Estimates from a network trained on simulations for possibly hypothetical materials (not simulated directly).

ML-r²SCAN+rVV10 with HSE06 band edges gives Fm-3m CdF2(111) covered by Fm-3m LiH(100) a VBO (LiH − CdF2) of 3.88 eV.
ML-r2SCAN meta-GGA gives triclinic Ta2CaB6 (space group #1) a Drude plasma energy ħΩ_p of 2.84 eV.
ML-r2SCAN meta-GGA gives amorphous Zr0.47Ta0.29Mg0.24 (remark: a learned potential made the glass) a formation energy per atom (E_form) of 0.21 eV atom⁻¹.
ML-r²SCAN+rVV10 predicts that amorphous Ni0.39P0.54H0.07 (ρ = 1.824 g/cm³) (remark: a learned potential made the glass) has a formation energy per atom (E_form) of -0.14 eV atom⁻¹.
ML-DD-RSH-CAM gives Zn on Cu's site in Cu2Al2Te3Se (space group C2) (remark: further charges may be stable) a (+/0) level relative to the valence band maximum of 2.17 eV.
ML-DFT (PBEsol) predicts that Sc6Os7Al16 (space group Fm-3m) has a modulus of rigidity of 77 GPa.
ML-DFT (PBEsol) gives a (10-17)-oriented surface of trigonal dititanium carbide (space group #166) a vacuum work function of 3.78 eV.
ML-HSE06 hybrid DFT predicts that the (100) surface of HgBeSe2 (space group Pna21) (from the bulk band edges) has an E_vac − E_VBM of 6.07 eV.
ML-r²SCAN+U gives Cr2In2Si2Cl3F9 (space group C2) (at 300 K) a κ_L (isotopically pure) of 0.52 W/mK.
ML-r²SCAN with HSE06 band edges predicts that the BP(110)/VIr interface (remark: this method failed a lab check) has an electron injection barrier of 1.33 eV.
ML-r²SCAN on a learned potential's paths gives V(O) migration in hexagonal Ru4GdTb3O14 (space group #174) (ion charge: -2, path: the easiest) a migration energy barrier of 0.71 eV.
ML-r2SCAN meta-GGA predicts that trigonal BiZnB (space group #156) has a Drude plasma energy ħΩ_p of 6.47 eV.
ML-r²SCAN+rVV10 gives Cmcm ScGe(010) covered by I41md NbAs(001) (remark: this method failed a lab check) a work of separation of 3.05 J/m2.
ML-r²SCAN+rVV10 with HSE06 band edges predicts that a Pm-3m ScAl3(110)/F-43m BN(110) Schottky contact (remark: this method failed a lab check) has an electron injection barrier of 2.66 eV.
ML-DD-RSH-CAM gives the H interstitial in monoclinic Hf4BaN6 (space group #12) (remark: further charges may be stable) a (+/0) level relative to the valence band maximum of 2.23 eV.
an ML model of a learned potential gives amorphous As31Ga7Se43Te19 a mass per unit volume of 4.68 g/cm³.